A fitted model's guesses for known or invented materials (not simulated directly)

Within ML-r2SCAN with hybrid band edges, amorphous Mg2B2O5 in contact with monolayer MoS2 (remark: a learned potential made the glass; this method failed a lab check) is found to have a conduction band discontinuity (insulator relative to the semiconductor) of 3.38 eV.